Approximate values from a learned model for real and hypothetical materials.

| compound | symmetry | case | theory | remark | result |
|---|---|---|---|---|---|
| La7ZnNi2Rh3 | P-4m2 | neutral rhodium vacancy, Rh-rich conditions | ML-DFT (r2SCAN) | - | formation energy 1.50 eV |
| amorphous Te0.16S0.84 | - | - | an ML model of a learned potential | - | density 2.79 g/cm³ |
| amorphous SrLaOxNy (Sr:La = 52:48, O:N = 57:43) | - | - | ML-r2SCAN+rVV10 | a learned potential made the glass | formation energy -2.23 eV/atom |
| CuS2(110)/hexagonal MoTe2(0001) interface | - | - | ML-r2SCAN+rVV10 | this method failed a lab check | work of separation 0.36 J/m² |
| Ba2FeInO5 | Cmc21 | (100)-oriented surface, from the bulk band edges | ML-DFT (r2SCAN) | - | ionization energy 4.39 eV |
| ordered Zr0.75Ti0.25FeSn2 | Cmmm | - | ML-DFT (r2SCAN) | - | predicted band gap 0.00 eV |
| Fm-3m LaH2(111) on C2/m NiPS3(001) | - | - | ML-r2SCAN+rVV10 | this method failed a lab check | work of separation 1.23 J/m² |
| CsUO3F | P21/m | - | ML-GW (G0W0 from r2SCAN) | - | predicted band gap 4.81 eV |
| P63/mmc BaAgSb(10-10) on I41/amd BaCu2O2(100) | - | - | ML-r2SCAN+rVV10 with HSE06 band edges | - | valence offset (film less substrate) 1.80 eV |
| HfNbC | Pmn21 | neutral Hf vacancy, Hf-rich | ML-DFT (r2SCAN) | - | formation energy 5.12 eV |
| Sc6O2N | P42/mnm | - | ML-DFT (r2SCAN) | - | phonon-limited resistivity at 300 K 58 μΩ cm |
| Ba2YTaO6 | C2/m | Ta on Y's site | ML-r2SCAN with HSE06 band edges | further charges may be stable | transition level above valence band (+1/0) 4.70 eV |
| Cs3Y9Sn2Ge4Se12S6 | P-1 | - | ML-r2SCAN+rVV10 | - | predicted band gap 0.85 eV |
| C27H28AsI2PPd | P21 | - | ML-r2SCAN+rVV10 | - | predicted band gap 2.27 eV |
| Bi2MgO4 | C2/m | - | ML-r2SCAN+rVV10 | without LO-TO splitting | highest zone-center phonon 591 cm⁻¹ |
| ZrNi3 in contact with AlGaN2(000-1) | - | - | ML-DFT (r2SCAN) | - | interface energy 1.52 J/m² |
| GeMnAl2O6 | P-1 | (011)-oriented surface | ML-r2SCAN+U | - | surface energy 1.19 J/m² |
| AgInSe2 | I-42d | Sr on Ag's site | ML-r2SCAN+rVV10 with HSE06 band edges | further charges may be stable | transition level above valence band (+1/0) 0.90 eV |
| CuTaWO7 | P21 | - | ML-r2SCAN+rVV10 | - | predicted band gap 0.60 eV |
| Ca4Se3Sb | P-43m | interstitial Sb | ML-hybrid DFT (HSE06) | further charges may be stable | transition level above valence band (+1/0) 0.53 eV |
| amorphous Zr65Pt21W8Cu6 | - | - | ML-DFT (r2SCAN) | a learned potential made the glass | density 9.80 g/cm³ |
| amorphous Si0.56Zr0.24P0.2O2.1 | - | - | ML-DFT (r2SCAN) | a learned potential made the glass | static dielectric constant 6.14 |
| amorphous B–N–H (8 at.% B, 86 at.% N and 6 at.% H, 2.661 g/cm3) | - | - | ML-r2SCAN+rVV10 | a learned potential made the glass | formation energy 0.07 eV/atom |
| amorphous Ni67La18Si15 oxide | - | - | ML-r2SCAN with HSE06's shift | a learned potential made the glass; this method failed a lab check | predicted Tauc gap 4.37 eV |
| SrIn7Sn4 | P-1 | - | ML-DFT (r2SCAN) | - | shear modulus 9.7 GPa |
| Cmce KO(010) on P-3m1 SrMg2As2(10-11) | - | - | ML-r2SCAN+rVV10 with HSE06 band edges | - | valence offset (film less substrate) -1.91 eV |
| Na2Ga2Mn | C2/c | - | ML-DFT (r2SCAN) | - | bulk modulus 33.8 GPa |
| Th2AsSe2 | P-3m1 | - | ML-r2SCAN+rVV10 | - | formation energy -1.80 eV per atom |
| amorphous Si0.62Ti0.38O2 | - | - | ML-r2SCAN+rVV10 | a learned potential made the glass | formation energy -3.06 eV/atom |
| 1L WSSe (Se side down) on an AuIn2(111) electrode | - | - | ML-r2SCAN+rVV10 with HSE06 band edges | this method failed a lab check | electron barrier 0.87 eV |
| amorphous K0.79Ni0.11Al0.1 | - | - | ML-DFT (r2SCAN) | a learned potential made the glass | density 2.90 g/cm³ |
| Pnma Sb2Se3(100) on Imma NiFe2O4(100) [spinel (110)] | - | - | ML-r2SCAN+rVV10 with HSE06 band edges | - | valence offset (film less substrate) 0.84 eV |